# Learned estimates of DFT results for possibly hypothetical materials (not simulated directly)

ML-r2SCAN meta-GGA run on Ge1 Na1 Rh1 S4 (Imma) finished: me*[001] = 0.58 mₑ
ML-r2SCAN meta-GGA run on Ca4 O2 Si1 (I4/mmm) finished: me*[001] = 0.72 mₑ
ML-r²SCAN+rVV10 run on Ce1 Na1 O1 Se1 (I4/mcm) finished: me*[001] = 4.7 mₑ
ML-r²SCAN+rVV10 run on ordered Ba0.25Sr0.75Mg2P2 (C2/m) finished: me*[001] = 0.95 mₑ